Values estimated by a neural network for real and hypothetical materials.

ML-r²SCAN+rVV10 run on BL ZnC4H2O4(H2O)2 (remark: this method failed a lab check) finished: work of separation = 0.62 J/m²
ML-r²SCAN+rVV10 run on BL SbTeO4(OH) (remark: this method failed a lab check) finished: work of separation = 0.43 J/m²